MgMnFeO4 in No. 91 by ML-r²SCAN+U → vibrational free energy F_vib at T = 50 K 70.5 meV/atom